ML estimates for known or invented materials (not first-principles results):

With ML-HSE06 + SOC, we obtain for GaP/In0.9375Ga0.0625As0.3125P0.6875 on In0.375Ga0.625As(001) (remark: this method failed a lab check) a valence band discontinuity ΔEv (positive if higher in the first layer) of 0.09 eV. With ML-evGW0, we obtain for monoclinic Pb3TiO8 in P2/c an estimated VBM–CBM gap of 1.87 eV. With ML-HSE06, we obtain for monoclinic Ra4CuMn2O12 in C2/m an estimated VBM–CBM gap of 1.30 eV. With an ML model of the study of a defect (r2SCAN, against HSE06's band edges, with one trapped carrier's self-interaction removed), we obtain for Ga incorporated on the Ge sublattice in orthorhombic Zn2SnGeN4 in Pmn21 (remark: further charges may be stable) an E_form (mid-gap Fermi level, growth conditions favoring the defect) of 1.06 eV. Calculations on the (100) surface of Hf2NbB2 in P4/mbm with ML-r²SCAN yield a WF of 3.68 eV. With ML-r²SCAN, we obtain for Cs2MnSe3 in Cmcm an estimated VBM–CBM gap of 0.00 eV. With ML-HSE06, we obtain for rhombohedral CoMnF6 in R-3 a high-frequency dielectric constant of 2.94. Calculations on a film of LaNi2 (100) [Fd-3m] on lanthanum oxide (110) [Ia-3] with ML-r2SCAN+rVV10 with HSE06 band edges (remark: this method failed a lab check) yield an electron barrier height of 0.87 eV. With ML-r2SCAN+rVV10, we obtain for a neutral Ni vacancy in Ni6Fe3S8 in R3m (Ni-rich) a formation energy of 0.55 eV. With ML-r2SCAN+U, we obtain for Sr4W3Ti(As2O7)4 in P1 a B0 of 48.4 GPa. Calculations on the gallium (010)–V-terminated vanadium aluminum carbide (0001) interface with ML-r2SCAN+rVV10 (remark: this method failed a lab check) yield an interface separation energy of 3.70 J m⁻². Calculations on the rhombohedral LaPaO4(11-20) surface in R-3m with ML-r²SCAN yield an ionization energy of 5.63 eV. Calculations on monoclinic C13H13NOS in P21 with ML-r²SCAN yield a static dielectric constant of 3.85. Calculations on an YSn3 contact to Cd2SeTe (110) with ML-r²SCAN yield an interface energy per unit area of -0.27 J m⁻². With ML-r2SCAN+rVV10, we obtain for the triclinic InSnSe2S(100) surface in P-1 a γ_surf of 0.26 J m⁻². With ML-r²SCAN, we obtain for the tetragonal Hf9InSn2(110) surface in P4/mmm a WF of 3.83 eV. With ML-r²SCAN, we obtain for rhombohedral K4Sc3US8 in R-3m a B0 of 52 GPa. Calculations on Cd/Sn site exchange in tetragonal cadmium tin phosphide (CdSnP2) in I-42d (charge: 0) with ML-r²SCAN yield a swap energy ΔE_swap for two nearby atoms of 0.95 eV. Calculations on Fm-3m Al(111) on I41/a BaAu2O4(112) with ML-r2SCAN+rVV10 with HSE06 band edges (remark: this method failed a lab check) yield an electron barrier height of 1.05 eV. With ML-RPBE, we obtain for the (102) surface of CaPd2Cd in I4/mmm an energy of nitrogen adsorption with the revised Perdew–Burke–Ernzerhof (RPBE) functional of 1.15 eV. Calculations on rhombohedral sodium hexachloropalladate(IV) (Na2PdCl6) in R-3 with ML-r2SCAN+rVV10 yield a mh of 3.7 m₀. Calculations on Mg3CdMo2N6 in Pn-3 with ML-r²SCAN yield a static dielectric constant of 17.2. With ML-r²SCAN, we obtain for orthorhombic ReFeNi2 in Pmma an estimated VBM–CBM gap of 0.00 eV. With ML-r²SCAN, we obtain for silver-germanium-antimony-tellurium glass (35 at.% Ag, 23 at.% Ge, 5 at.% Sb and 37 at.% Te) (remark: a learned potential made the glass) a zero-frequency dielectric constant of 27.9. With ML-r2SCAN+rVV10, we obtain for Fm-3m Co2MnSi(110) on Pnma Ca2GeO4(010) (remark: this method failed a lab check) a work of separation per unit area of 1.09 J m⁻². With ML-HSE06 with spin-orbit coupling where it matters, averaged at 300 K, over all directions, we obtain for monoclinic Zn2Ge3Au4S10 in P21/m a HSE06 mean hole effective mass mh* of 0.85 m₀. With ML-r2SCAN+rVV10 with HSE06 band edges, we obtain for a film of VTc (111) [Pm-3m] on germanium (111) [Fd-3m] (remark: this method failed a lab check) an electron barrier height of 0.54 eV. With ML-r²SCAN, we obtain for hexagonal ZrNi2Ag3 in P6/mmm a B0 of 137 GPa. Calculations on In14.3Sn11.6W7.3O66.7 glass with ML-r2SCAN with HSE06's shift (remark: a learned potential made the glass; this method failed a lab check) yield an estimated optical band gap Eg from the Tauc plot of 3.34 eV. Calculations on a Zn vacancy in hexagonal K2Zn2AsP in P-6m2 (Δμ at the growth limit of lowest defect ΔHf) with ML-r2SCAN with HSE06 band edges (remark: further charges may be stable) yield a formation energy for EF in the middle of the band gap of 0.83 eV. Calculations on Sr2CuTaO6 in I4/m with ML-r2SCAN+U (remark: without LO-TO splitting) yield a highest Γ-point phonon frequency of 822 cm-1. With ML-r2SCAN+rVV10 with HSE06 band edges, we obtain for a film of molybdenum disilicide (101) [I4/mmm] on zinc fluoride (110) [P42/mnm] (remark: this method failed a lab check) an electron barrier height of 1.39 eV.